ML estimates for possibly hypothetical materials (not simulated directly).

Within ML-r2SCAN, the (21-30) surface of Na6MnTe4 in P63mc (from the bulk band edges) is found to have an E_vac − E_VBM of 3.88 eV.